Estimates from a network trained on simulations for known or invented materials:

[ML-r2SCAN and r2SCAN+rVV10] ScAsTe3 (space group P21/m): ion-clamped dielectric constant = 15.3
[ML-DFT (r2SCAN)] amorphous Zr53N47 (remark: a learned potential made the glass): energy of formation ΔE_f = -1.51 eV atom⁻¹
[ML-r2SCAN+rVV10] Pnma GeSe(001) on Ia-3 AgPF6(110) (remark: this method failed a lab check): W_sep = 0.33 J m-2
[ML-DFT (r2SCAN)] Ga2Ca3O6 (001) surface (space group I4/mmm): specific surface energy = 0.91 J m-2